Properties predicted by machine learning for known or invented materials (not calculations).

We ran ML-r2SCAN with HSE06 band edges on Ba vacancy in Ba2AlNbO6 [Fm-3m] (in the growth that favours it most) (remark: further charges may be stable) and found that its E_form (EF at midgap) is 1.31 eV.

When substitutional N on the Se site in Au2 Cd1 Ni1 S3 Se1 [Cm, monoclinic] (in the growth that favours it most) is calculated with ML-r2SCAN with HSE06 band edges (remark: further charges may be stable), the E_form (EF at midgap) is 3.43 eV.

We ran ML-r2SCAN with HSE06 band edges on Ge on F's site in RhF3 [R-3c] (in the growth that favours it most) (remark: further charges may be stable) and found that its E_form (EF at midgap) is 2.45 eV.

We ran ML-r2SCAN+rVV10 with HSE06 band edges on an As-on-Zr antisite defect in As4 Ni3 Zr3 [I-43d, cubic] (in the growth that favours it most) (remark: further charges may be stable) and found that its E_form (EF at midgap) is 2.01 eV.